At the ML-r²SCAN+rVV10 with HSE06 band edges level, monolayer WSi2N4 on Td-WTe2 (remark: this method failed a lab check) shows a Φ_Bn of 1.58 eV.

At the ML-r²SCAN+rVV10 with HSE06 band edges level, monolayer InSe on Mo(100) (remark: this method failed a lab check) shows a Φ_Bn of 1.05 eV.

According to ML-r²SCAN+rVV10 with HSE06 band edges, ML GeSe contacted by ZrC(100) (remark: this method failed a lab check) has a Φ_Bn of 1.08 eV.

At the ML-r²SCAN+rVV10 with HSE06 band edges level, monolayer PbI2 on Sn(100) (remark: this method failed a lab check) shows a Φ_Bn of -0.06 eV.

According to ML-r²SCAN+rVV10 with HSE06 band edges, monolayer BiOCl on NiAl(110) (remark: this method failed a lab check) has a Φ_Bn of -0.01 eV.

According to ML-r²SCAN+rVV10 with HSE06 band edges, ML arsenene contacted by Ru(0001) (remark: this method failed a lab check) has a Φ_Bn of 0.86 eV.

At the ML-r²SCAN+rVV10 with HSE06 band edges level, ML WS2 contacted by Mo(100) (remark: this method failed a lab check) shows a Φ_Bn of 0.70 eV.

At the ML-r²SCAN+rVV10 with HSE06 band edges level, ML Bi2Te3 contacted by As(01-12) (remark: this method failed a lab check) shows a Φ_Bn of -0.53 eV.

At the ML-r²SCAN+rVV10 with HSE06 band edges level, ML HfSe2 contacted by Zr(0001) (remark: this method failed a lab check) shows a Φ_Bn of 0.23 eV.

According to ML-r²SCAN+rVV10 with HSE06 band edges, ML BiOI contacted by V(110) (remark: this method failed a lab check) has a Φ_Bn of -0.63 eV.

According to ML-r²SCAN+rVV10 with HSE06 band edges, ML HfSe2 contacted by Co(0001) (remark: this method failed a lab check) has a Φ_Bn of 0.20 eV.

According to ML-r²SCAN+rVV10 with HSE06 band edges, monolayer PtSe2 on Ru(10-11) (remark: this method failed a lab check) has a Φ_Bn of 1.23 eV.

According to ML-r²SCAN+rVV10 with HSE06 band edges, ML GaS contacted by PdBi2 (remark: this method failed a lab check) has a Φ_Bn of 0.38 eV.

According to ML-r²SCAN+rVV10 with HSE06 band edges, ML TiS3 contacted by Nb(110) (remark: this method failed a lab check) has a Φ_Bn of -0.07 eV.

At the ML-r²SCAN+rVV10 with HSE06 band edges level, ML SnSe contacted by Co(10-10) (remark: this method failed a lab check) shows a Φ_Bn of 0.52 eV.

At the ML-r²SCAN+rVV10 with HSE06 band edges level, ML BiOI contacted by Td-WTe2 (remark: this method failed a lab check) shows a Φ_Bn of -0.10 eV.

According to ML-r²SCAN+rVV10 with HSE06 band edges, ML ZrNCl contacted by Ir(111) (remark: this method failed a lab check) has a Φ_Bn of 0.53 eV.

At the ML-r²SCAN+rVV10 with HSE06 band edges level, monolayer WSi2N4 on Sc(0001) (remark: this method failed a lab check) shows a Φ_Bn of 0.08 eV.

At the ML-r²SCAN+rVV10 with HSE06 band edges level, monolayer PdSe2 on Rh(110) (remark: this method failed a lab check) shows a Φ_Bn of 1.04 eV.

At the ML-r²SCAN+rVV10 with HSE06 band edges level, ML SnO contacted by Mg(0001) (remark: this method failed a lab check) shows a Φ_Bn of 1.48 eV.

According to ML-r²SCAN+rVV10 with HSE06 band edges, monolayer BiOBr on Sn(100) (remark: this method failed a lab check) has a Φ_Bn of -0.33 eV.

At the ML-r²SCAN+rVV10 with HSE06 band edges level, ML SnS2 contacted by Tl(0001) (remark: this method failed a lab check) shows a Φ_Bn of 0.15 eV.

According to ML-r²SCAN+rVV10 with HSE06 band edges, ML α-In2Se3 (octahedral In down) contacted by NiAl(110) (remark: this method failed a lab check) has a Φ_Bn of -0.15 eV.

According to ML-r²SCAN+rVV10 with HSE06 band edges, ML GeS contacted by Co(0001) (remark: this method failed a lab check) has a Φ_Bn of 1.02 eV.